Q: What does ML-DFT-r2SCAN give for MnPa2C4N (P-4m2) (remark: without LO-TO splitting)?
A: The top optical phonon is 1273 cm-1.

Task: estimate the ML-DFT-HSE06 result for Co3MgBa2C3O9N3 (R3) (remark: without LO-TO splitting).
Answer: top optical phonon 1751 cm-1

Task: estimate the ML-r2SCAN+U result for Au2NiGeO4 (P2/c) (remark: without LO-TO splitting).
Answer: top optical phonon 688 cm-1

Task: estimate the ML-DFT-r2SCAN result for InFr3ClF3 (C2) (remark: without LO-TO splitting).
Answer: top optical phonon 332 cm-1

Task: estimate the ML-DFT-r2SCAN result for Sr3Sc2CoO8 (F222) (remark: without LO-TO splitting).
Answer: top optical phonon 722 cm-1

Task: estimate the ML-r2SCAN+U result for TcPbF6 (R-3) (remark: without LO-TO splitting).
Answer: top optical phonon 601 cm-1

Task: estimate the ML-DFT-r2SCAN result for Zn5Ni6Nb (P4mm) (remark: without LO-TO splitting).
Answer: top optical phonon 281 cm-1

Q: What does ML-DFT-r2SCAN give for Mn3Tl6Ge5Te12Pd2S6 (P-1) (remark: without LO-TO splitting)?
A: The top optical phonon is 361 cm-1.